Estimates, from a fitted model

For each compound: ML-estimated cell parameter c [Å]; ML-estimated thermal conductivity [W/(cm K)]
ZrV2Ga3.97In0.03 (space group No. 139) is 5.37, 0.064
Cu2CdGeS0.08Se3.92 (space group No. 121) is 11.13, 0.0197
AgRh (space group P4/mmm) is 4.648, 0.57
Pd4B (space group No. 129) is 6.00, 0.53
TbPd4Co (space group P6/mmm) is 4.505, 0.297
SnSmRb (space group No. 187) is 8.40, 0.0126
Ir4In5 (space group No. 116) is 7.25, 0.153
Na4Sn2B7 (space group R-3m) is 16.14, 0.067
BaP2Ru2 (space group I4/mmm) is 12.51, 0.187
CaAlGeH (space group P3m1) is 4.702, 0.0449
HgGaAlTe4 (space group No. 121) is 11.41, 0.0105
HoSiAu (space group No. 191) is 6.00, 0.098
Na3H5Ni (space group P4/mbm) is 5.15, 0.0306
Cd3CN3 (space group P63/mmc) is 10.01, 0.0343
Sb2Te1.76S1.24 (space group No. 166) is 30.91, 0.0097
TmK3N2O8 (space group No. 164) is 8.40, 0.0120